These calculated values have been blurred a little, so none is exact.

System: P_Ge in the film at the a-Ti0.50Ge0.50/Ge interface (sample 1, site 6, neighbors: 7 Ti, 1 Ge); functional: approximate r2SCAN (VASP, relaxed); impurity segregation energy from the bulk: about -1.97 eV.
In approximate PBE0, the metastable trap level Et − Ev (2−/−) associated with the O self-interstitial (O_i) in β-gallium oxide (C2/m, monoclinic) is 3.22 eV.
Approximate HSE06 + SOC predicts the conduction band step from Al0.8125Ga0.1875N to Al0.5625Ga0.4375N for Al0.8125Ga0.1875N/Al0.5625Ga0.4375N grown on AlN(0001) to be -0.35 eV.
Based on approximate r2SCAN (Ansatz, relaxing), the GB segregation energy E_seg per defect for a Σ = 7 (123) CSL boundary in copper with both its loose-site atom and its tight-site atom missing is estimated at about -1.2 eV.
For reference, the approximate r²SCAN E_seg at the most stable site for O-doped Ru at 400 K is -1.71 eV.
For Mo on In's site next to Si on In's site in bixbyite In2O3 (Ia-3), the approximate r²SCAN trap level Et − Ev (3+/4+) is about 0.96 eV.
With exchange and correlation described by approximate r²SCAN, the energy at the In site in bulk In0.5Ga0.5As relative to the main interface site for Ga- or In-site Be at the In0.5Ga0.5As-on-InP(001) interface (1.43×10¹⁴ per cm²) is about 0.0 eV.
In the case of the N–Ta complex (N_O–Ta_Zr) in monoclinic zirconia, the trap level Et − Ev (0/3+) from approximate r²SCAN is 0.3 eV.
